Estimates for ideal, clean interfaces

- Li(111)/NiB(110) interface: ML-predicted r2SCAN+rVV10 work of separation W_sep 2.98 J m⁻²
- Ba3TiS5(001)/NbRuSb(100) interface: ML-predicted r2SCAN+rVV10 work of separation W_sep 1.12 J m⁻²